{"compound": "SrTa₂O₆(100) (Pnma)/Ge(100) (Fd3̄m) junction", "method": "ML-r²SCAN+rVV10 with HSE06 band edges", "ΔE_v (film relative to the substrate) [eV]": -4.8}
{"compound": "SrZnF₄(001) (I4₁/a)/HfSe₃(001) (P2₁/m) junction", "method": "ML-r²SCAN+rVV10 with HSE06 band edges", "ΔE_v (film relative to the substrate) [eV]": -4.2}